Crystal  Symmetry  Case  Method  Remark  Result
TaPd12Zn3  P4/mmm, no. 123  (201)-oriented surface  ML-DFT-r2SCAN  -  work function 4.77 eV
Se18Li15BO6  P-1, no. 2  -  ML-r2SCAN+rVV10  -  electron effective mass m* 0.77 m0
Cr2Mn2Ir3Pt  P42/mmc  -  ML-DFT-r2SCAN  -  bulk elastic modulus 210 GPa
Cs2BeCd2Ga2As10  P-1, no. 2  -  ML-r2SCAN+rVV10  -  bulk elastic modulus 36.4 GPa
Mg3Ni6Sn2Pd9  P-1  -  ML-DFT-r2SCAN  -  plasma energy 3.57 eV
In2Ga8As9P  P1, no. 1  (011)-oriented surface, from the bulk band edges  ML-r2SCAN+rVV10  -  ionization potential 5.07 eV
amorphous Hf81Ti19 oxide  -  -  ML-r2SCAN+rVV10  a learned potential made the glass  mass density ρ_m 8.56 g/cm³
Ca2BaSb2  Pnma, no. 62  -  ML-r2SCAN+rVV10  without LO-TO splitting  top zone-centre optical mode 217 cm^-1
Ba4Pd3Ge  Pmm2  (011) surface  ML-DFT-r2SCAN  -  surface energy per unit area 0.49 J/m2
InAs/In0.3125Al0.6875As0.4375Sb0.5625 on GaAs(001)  -  -  ML-HSE06 with spin–orbit coupling  this method failed a lab check  VBO (first layer relative to the second layer) -0.23 eV
K4Li8Cu3Te3O18  P31m, no. 157  -  ML-r2SCAN+U+rVV10  -  shear modulus μ 40.9 GPa
Pd8Bi4S  Pmm2, no. 25  -  ML-DFT-r2SCAN  -  formation energy -0.24 eV/atom
PbTi0.25Zr0.75O3/KNbO3 heterojunction, pseudomorphic on LaScO3(001)  -  -  an ML model of a dielectric-dependent hybrid with spin–orbit coupling  this method failed a lab check  CBO (second layer relative to the first layer) -1.11 eV
Bi7Ga16TaS32  I4  -  ML-DFT-HSE06  -  predicted band-gap energy 1.67 eV
Hf3Si/amorphous Al2O3, with 2 O/nm² at the interface  -  -  ML-DFT-r2SCAN  a learned potential made the glass; this method failed a lab check  WF_eff 3.72 eV
Y2Ge2O7  P21/m, no. 11  neutral vacancy on the Ge sublattice (VGe), germanium chemical potential at its upper limit  ML-DFT-r2SCAN  -  energy of formation 9.26 eV
AgSbSe  Pnma  interstitial S  an ML model of the study of a defect (r2SCAN+rVV10, against HSE06's band edges)  further charges may be stable  energy of formation of the defect with the Fermi energy at the gap centre, in the growth limit that favours it 1.38 eV
ordered Sr0.5Ca1.5Si  Pmc21, no. 26  -  ML-DFT-r2SCAN  without LO-TO splitting  top zone-centre optical mode 265 cm^-1
In0.875Ga0.125As/GaAs0.125Sb0.875 on CdS0.5Te0.5(001)  -  -  ML-HSE06 with spin–orbit coupling  this method failed a lab check  CBO (second layer relative to the first layer) 0.71 eV
ZnO (0001)–Zr5Si3 interface  -  -  ML-DFT-r2SCAN  -  γ_int -2.87 J/m2
YRuSn  P4/nmm, no. 129  -  ML-r2SCAN+rVV10  -  shear modulus μ 42.5 GPa
ZrNiZn4  Pmma  (111) surface  ML-DFT-r2SCAN  -  work function 4.11 eV
amorphous germanium-tellurium (18 at.% Ge and 82 at.% Te)  -  -  ML-r2SCAN with HSE06's shift  a learned potential made the glass; this method failed a lab check  predicted Tauc gap 0.59 eV
PdCoRhO4  Pmmn  (010) surface  ML-DFT-r2SCAN  -  surface energy per unit area 1.27 J/m2